ML estimates for possibly hypothetical materials (not simulated directly)

ML-r²SCAN with HSE06's shift predicts that amorphous Sb25Sr9Ge5Se61 (remark: a learned potential made the glass; this method failed a lab check) has an estimated Tauc gap of 1.62 eV.
ML-r²SCAN with HSE06's shift gives amorphous LaSiScTaOx (La:Si:Sc:Ta = 50:26:13:11) (remark: a learned potential made the glass; this method failed a lab check) an estimated Tauc gap of 5.51 eV.